README: all listed values are machine-learned estimates of what the stated method would give and should not be cited as calculations or measurements. Some random noise has been added.

Result for a vacant site bordered by three In and one Sn in substitutional positions in diamond cubic silicon, ML-predicted HSE06 hybrid DFT level, total association energy (energy released when the vacancy and all dopants come together, all species neutral): about 5.9 eV.
Using ML-predicted r2SCAN+rVV10, we find that the relaxed interfacial work of separation for CuAu (101) on MoO2 (-101) (tugarinovite type) with 9.2e14 atoms/cm² of H where the two meet (remark: this method has passed no lab check, and failed one on pairs that react) is 0.28 J m-2.
We consider an overlayer of Li (110) on ZnO (10-10) (wurtzite type) with S at 1/2 monolayer coverage at the buried interface (remark: this method failed a lab check: a work of adhesion's change between two substrates), for which the ML-predicted r2SCAN+rVV10 work of adhesion (energy per area to part the interface into relaxed surfaces, leaving the impurity where the energy is lower) is 1.5 J m-2.
The entry for Au (111) deposited over an amount of Zr equivalent to 0.86 ML on O-ended PtCoO2 (0001) (delafossite type) (remark: not checked against measurements) records the ML-predicted r2SCAN meta-GGA relaxed separation work (lower of the values for leaving the impurity on the film or on the substrate) as about 3.9 J m-2.
ML-predicted HSE06 hybrid DFT predicts the binding energy (positive if they attract) (between neutral defects) for a pair made of a hydrogen interstitial defect and a carbon interstitial defect in 2H-moly disulfide (No. 194) to be 0.8 eV.
